Machine-learned estimates follow: all values approximate what the named method would give, and none is a calculation or measurement. Some random noise has been added.

System: one F atom in place of a host Ge atom and an extra Ru atom between lattice sites in adjacent positions in the SiGe lattice; functional: ML-HSE06; binding energy (cost of moving the two defects far apart, all species neutral): about 2.62 eV.
The ML-r2SCAN+rVV10 result for the work of separation of an interface holding 1.50 ML of O between Na(110) and N-ended ε-TaN-type TaN(11-21) (remark: this method has passed no lab check, and failed one on pairs that react) is 1.7 J/m².
ML-HSE06 pairwise binding energy for the Na_Hf substitutional defect directly beside an interstitial Ag atom in HfSiO4 (remark: all defects neutral): 7.7 eV.
Next is the interface between Ni(111) and ZnAl2O4(001) (spinel structure) containing 0.73 ML of S (remark: not checked against measurements), where ML-r2SCAN puts the work of separation after relaxation at about 0.4 J/m2.
What does ML-HSE06 give for the defect-pair binding energy of one Cu atom in an interstitial position and interstitial F on neighbouring sites in anatase TiO2 (remark: all defects neutral)? about 3.27 eV.
The relaxed separation work (lower of the values for leaving the impurity on the film or on the substrate) for the Pd(111)/Nb2O5(111) (B-type pentoxide structure) boundary decorated with a sheet density of 5.0e14 N atoms per cm² (remark: not checked against measurements), according to ML-r2SCAN, is 0.1 J/m2.
